Estimated by a model fitted to DFT

{"formula": "m-hafnium oxide", "case": "Co_i–F_O complex", "xc": "ML-estimated hybrid DFT (HSE06)", "remark": "shallow levels aren't counted", "transition level above valence band (+1/0) [eV]": 4.7}
{"formula": "zinc-blende silicon carbide", "case": "C_i–Sb_Si complex", "xc": "surrogate hybrid DFT (HSE06)", "binding energy (positive if they attract) (between neutral defects) [eV]": 0.6}
{"formula": "HfZrO4", "sg": "Pc", "case": "In on Zr's site next to a vacancy of Zr, an ordered alloy", "xc": "estimated hybrid DFT (HSE06)", "binding energy (positive if they attract) (between neutral defects) [eV]": 0.83}
{"formula": "Si2N2O (disilicon dinitride oxide)", "sg": "Cmc21", "case": "V_Si–Li_Si complex", "xc": "estimated hybrid DFT (HSE06)", "binding energy (positive if they attract) (between neutral defects) [eV]": 3.06}
{"formula": "bixbyite scandium oxide", "case": "pair made of the vanadium interstitial and Li substituting for Sc", "xc": "ML-estimated hybrid DFT (HSE06)", "binding energy (positive if they attract) (between neutral defects) [eV]": 7.85}
{"formula": "Si (silicon)", "case": "pair made of the vanadium interstitial and the C interstitial", "xc": "estimated hybrid DFT (HSE06)", "binding energy (positive if they attract) (C_i(0) + vanadium_i(+1) → C_i–vanadium_i(+1)) [eV]": 2.08}
{"formula": "beta-silicon nitride", "sg": "P63/m", "case": "Zn_Si–C_N complex", "xc": "surrogate hybrid DFT (HSE06)", "binding energy (positive if they attract) (C_N(-1) + Zn_Si(-2) → C_N–Zn_Si(-3)) [eV]": -1.77}
{"formula": "ZrO2 (zirconia)", "sg": "P42/nmc", "case": "diffusion of interstitial Mo, tetragonal, q = +6", "xc": "ML-DFT (r2SCAN)", "migration barrier [eV]": 2.66}
{"formula": "2H-tungsten diselenide", "case": "Ti_W–P_W complex", "xc": "estimated hybrid DFT (HSE06)", "binding energy (positive if they attract) (Fermi level at the conduction band's bottom) [eV]": -0.72}
{"formula": "2H-tungsten disulfide", "sg": "P63/mmc", "case": "Zn_W–Ti_W complex", "xc": "surrogate hybrid DFT (HSE06)", "binding energy (positive if they attract) (Ti_W(-1) + Zn_W(0) → Ti_W–Zn_W(-1)) [eV]": 0.54}
{"formula": "β-Ga2O3", "sg": "C2/m", "case": "O on Ga's site next to a vacancy of O", "xc": "surrogate hybrid DFT (HSE06)", "binding energy (positive if they attract) (O_Ga(-1) + v_O(0) → O_Ga–v_O(-1)) [eV]": 1.99}
{"formula": "zinc-blende SiGe", "sg": "F-43m", "case": "Sb on Si's site next to Zn on Ge's site, an ordered alloy", "xc": "ML-estimated hybrid DFT (HSE06)", "binding energy (positive if they attract) (Fermi level at the conduction band's bottom) [eV]": 0.96}